Ca3Ir–a-HfO2 interface, with 7 interfacial O atoms per nm² by ML-r2SCAN meta-GGA (remark: a learned potential made the glass) → unrelaxed W_sep 2.97 J m-2
W3Ti on amorphous ZrO2 with 4.5 O/nm² between them by ML-r2SCAN meta-GGA (remark: a learned potential made the glass) → unrelaxed W_sep 3.72 J m-2
MoSc–a-ZrO2 interface by ML-r2SCAN meta-GGA (remark: a learned potential made the glass) → unrelaxed W_sep 4.37 J m-2
crystalline Ti3YN4–a-HfO2 interface by ML-r2SCAN meta-GGA (remark: a learned potential made the glass) → unrelaxed W_sep 1.99 J m-2
HfTi–a-Al2O3 interface, with 4.5 interfacial O atoms per nm² by ML-r2SCAN meta-GGA (remark: a learned potential made the glass) → unrelaxed W_sep 2.98 J m-2
SbY–a-Al2O3 interface by ML-r2SCAN meta-GGA (remark: a learned potential made the glass) → unrelaxed W_sep 1.57 J m-2
crystalline Hf3TiC4–a-HfO2 interface by ML-r2SCAN meta-GGA (remark: a learned potential made the glass) → unrelaxed W_sep 1.95 J m-2
largely disordered Tl3Hf–a-HfSiO4 interface by ML-r2SCAN meta-GGA (remark: a learned potential made the glass) → unrelaxed W_sep 0.91 J m-2
Al3Hf on amorphous HfO2 by ML-r2SCAN meta-GGA (remark: a learned potential made the glass) → unrelaxed W_sep 2.07 J m-2
crystalline Nb3Pt–a-Al2O3 interface, with 4.5 interfacial O atoms per nm² by ML-r2SCAN meta-GGA (remark: a learned potential made the glass) → unrelaxed W_sep 2.57 J m-2
crystalline Ti3TaC4–a-Al2O3 interface, with 2 interfacial O atoms per nm² by ML-r2SCAN meta-GGA (remark: a learned potential made the glass) → unrelaxed W_sep 2.65 J m-2
Zr3Os–a-ZrO2 interface, with 4.5 interfacial O atoms per nm² by ML-r2SCAN meta-GGA (remark: a learned potential made the glass) → unrelaxed W_sep 3.92 J m-2